Machine-learning estimates, not calculations

[ML-r2SCAN] MoS2 (P63/mmc), +1 state of interstitially diffusing Cl, bulk 2H: migration barrier = 0.58 eV